Properties predicted by machine learning for materials that may not exist (not simulated directly):

Within ML-r²SCAN, Sr2Pd3AuGe4 (No. 160) is found to have a Young's modulus of elasticity of 80 GPa.

Within ML-r²SCAN, CsRh4HgAs (No. 65) is found to have a Young's modulus of elasticity of 65 GPa.

Ni2Sc2O5 (No. 147) was studied in ML-r2SCAN+U, where its Young's modulus of elasticity equals 207 GPa.

TaV4B6 (Cmmm) was studied in ML-r²SCAN, where its Young's modulus of elasticity equals 577 GPa.

Within ML-r2SCAN+rVV10, RuOsTe4 (No. 19) is found to have a Young's modulus of elasticity of 220 GPa.

La2Al5Si5Rh4 (Immm) was studied in ML-r²SCAN, where its Young's modulus of elasticity equals 182 GPa.

Within ML-r²SCAN, Al2Au4Be3 (No. 139) is found to have a Young's modulus of elasticity of 103 GPa.

Within ML-r²SCAN, CuMg4Zn12Ge2AlTe20 (No. 82) is found to have a Young's modulus of elasticity of 46.0 GPa.

Within ML-r²SCAN, MgHfAg6 (No. 105) is found to have a Young's modulus of elasticity of 87 GPa.

Ac2FeAlO6 (No. 155) was studied in ML-r2SCAN+U, where its Young's modulus of elasticity equals 248 GPa.

Within ML-r²SCAN, Pd5Ti2Al13 (No. 166) is found to have a Young's modulus of elasticity of 183 GPa.

Within ML-r²SCAN, Pd6O7 (No. 2) is found to have a Young's modulus of elasticity of 140 GPa.

BaCa2Zn6 (No. 191) was studied in ML-r²SCAN, where its Young's modulus of elasticity equals 42.2 GPa.

Hf2Fe3Al (P63/mmc) was studied in ML-GGA-PBEsol, where its Young's modulus of elasticity equals 235 GPa.

Ba2CuTi2O7 (No. 113) was studied in ML-r2SCAN+U, where its Young's modulus of elasticity equals 109 GPa.

Within ML-r²SCAN, Zr2ScC2 (No. 15) is found to have a Young's modulus of elasticity of 256 GPa.

Ca2MnPt7P3 (No. 119) was studied in ML-r²SCAN, where its Young's modulus of elasticity equals 158 GPa.

Li5La2Cu3S5O3 (No. 8) was studied in ML-r2SCAN+U, where its Young's modulus of elasticity equals 99 GPa.

YPt3Ga2 (P63/mmc) was studied in ML-r²SCAN, where its Young's modulus of elasticity equals 160 GPa.

BaZn4 (I4/mmm) was studied in ML-r²SCAN, where its Young's modulus of elasticity equals 42.5 GPa.

Ta2NbRu (No. 225) was studied in ML-r²SCAN, where its Young's modulus of elasticity equals 259 GPa.

Within ML-r²SCAN, PaNb7ReSnGe3 (No. 51) is found to have a Young's modulus of elasticity of 203 GPa.

V4Al3C (Cmcm) was studied in ML-r²SCAN, where its Young's modulus of elasticity equals 258 GPa.

AlGaBi4 (C2/m) was studied in ML-r2SCAN+rVV10, where its Young's modulus of elasticity equals 30.7 GPa.

Ni2Pb3 (No. 156) was studied in ML-r2SCAN+rVV10, where its Young's modulus of elasticity equals 65 GPa.

Zr2Ge2PtTe (No. 99) was studied in ML-r²SCAN, where its Young's modulus of elasticity equals 129 GPa.

Within ML-r2SCAN+rVV10, Rb2Zr4Mn2TeSeS6 (Fm-3m) is found to have a Young's modulus of elasticity of 84 GPa.

Within ML-r²SCAN, Sc3MoIr2 (No. 123) is found to have a Young's modulus of elasticity of 160 GPa.

YPd (No. 194) was studied in ML-r2SCAN+rVV10, where its Young's modulus of elasticity equals 74 GPa.

Within ML-r²SCAN, Y2PdSn3Rh4 (P-4m2) is found to have a Young's modulus of elasticity of 69 GPa.

ScHf6NbO16 (No. 1) was studied in ML-r²SCAN, where its Young's modulus of elasticity equals 248 GPa.